Learned estimates of DFT results for materials that may not exist

We ran ML-r2SCAN with HSE06's shift on glassy GaAsSe (atomic ratio Ga:As:Se = 22:37:41) (remark: a learned potential made the glass; this method failed a lab check) and found that its estimated optical band gap Eg from the Tauc plot is 1.30 eV.